# Surrogate-model predictions for real and hypothetical materials (not calculations)

[ML-r2SCAN+rVV10 with HSE06 band edges] single-layer WSSe (S side down) supported on Rh(111) (remark: this method failed a lab check): barrier height ΦBn = 0.80 eV
[ML-r2SCAN+rVV10 with HSE06 band edges] single-layer MoTe₂ supported on IrTe₂ (remark: this method failed a lab check): barrier height ΦBn = 0.87 eV